crystal	symmetry	case	method	remark	result
BaSrCu₄O₆	Imm2	calculated at 300 K	ML-r2SCAN	-	heat capacity weighted anharmonic linewidth percent of frequency 3.00
NTi₃Ga₃	P6₃/m	-	ML-r2SCAN	-	highest plasma frequency 2.48 eV
TlTmS₂	Cmmm	calculated at 300 K	ML-r2SCAN+rVV10	-	heat capacity weighted anharmonic linewidth percent of frequency 4.03
Ba₂YZrAs₄	P2/m	-	ML-r2SCAN	-	rms Fermi velocity 4.33 ×10⁵ m/s
Sr₅Mn₄O₉	Cm	-	ML-r2SCAN+U shifted to the HSE06 gap	-	direct absorption at 589 nm 0.0 per μm
Ca4HgRh2F16	P2	-	ML-r2SCAN	-	highest longitudinal phonon frequency at gamma 599 cm-1
RuTiSi₂	Cm	-	ML-r2SCAN	-	interband ε2 (0.5 eV) 45.2
SrLaGa₃OS₆	P2₁	-	ML-r2SCAN	-	largest thickness coupling k2 0.50 %
HfTa6Mn5Ge7	P4mm	-	ML-r2SCAN	-	mean phonon frequency 177 cm-1
Hf₃Ni₉S₅O₁₀	P2₁/c	-	ML-r2SCAN+U	-	gap slope with pressure -6 meV/GPa
Sr2CaSO6	Fm-3m	-	ML-r2SCAN	-	distance to the next valence band 0.000 eV
Y₄IrSn₂	C2/m	-	ML-r2SCAN	probably metallic, and in good metals electrons carry most of the heat	minimum lattice thermal conductivity 0.532 W/(m K)
Y₇Ga₈Si₂Ge₄	C2/m	-	ML-r2SCAN	-	interband ε2 (3 eV) 17.6
F-43m AlP(110) on C2/m Ca3V2O8(100)	-	-	ML-r2SCAN+rVV10	-	shortest distance across 1.82 Å
Sc₃AlBr₉Cl₃	Cmcm	calculated at 300 K	ML-r2SCAN+rVV10	-	median speed (heat carriers) 1.49 km/s
Sr3Pd2Al4	C2/m	-	ML-r2SCAN	-	permittivity at 633 nm (ε1) -8.1
GaSi3C3P	Pm	-	ML-HSE06	-	electronic polarisability 16.3 Å³ per formula unit
Nb₁₀Te₁₄As₁₀S₂₁	R3	-	ML-r2SCAN with spin–orbit coupling	-	valence spin splitting 14.24 meV
Zn₃P₂S₈	P-4n2	(111)-oriented surface, from the bulk band edges	ML-HSE06	-	electron affinity 3.31 eV
Ba3PdH4O	P4/mmm	-	ML-r2SCAN+rVV10	-	Young's modulus 58 GPa
Rb₂CuAgH₆	I4/mmm	-	ML-r2SCAN shifted to the HSE06 gap	-	birefringence at 589 nm 1.03
Y3Zr6Rh3N14	Cmcm	-	ML-r2SCAN	-	interband ε2 (1.25 eV) 5.78
La₃Ti₂CrCu₃Ge₉	I4₁md	-	ML-r2SCAN	-	reflectance (dip in reflectance) 48.7 %
La₂TbNi₆	P4₂/mmc	-	ML-r2SCAN	-	highest plasma frequency 2.91 eV
TiTa₅Ir₂	P-4m2	-	ML-r2SCAN	-	magnetic moment 0.000 μB per atom
NaBi23Tl8O48	Pm	-	ML-r2SCANh	-	magnetic moment 0.000 μB per atom
K₂CoTe₃O₁₂	R-3m	-	ML-r2SCAN	-	transverse sound speed 3.67 km/s
cubic potassium chloride (110)/cubic yttrium nitride (100) heterojunction	-	-	ML-r2SCAN+rVV10 with HSE06 band edges	-	conduction offset (film less substrate) 1.60 eV
ScLa₂NiCu₂Al₃	Amm2	-	ML-r2SCAN	-	interband ε2 (1.25 eV) 28.0
La₈YTi₁₄Ga₄Rh₁₄	I4/mmm	-	ML-r2SCAN	-	Debye temperature 252 K
P63/mmc Zr(10-10) on I-42d ZnSnSb2(100)	-	-	ML-r2SCAN+rVV10 with HSE06 band edges	this method failed a lab check	hole barrier 0.08 eV
Ca₂FeSn	P2₁/m	-	ML-r2SCAN	-	reflectance (633 nm) 48.4 %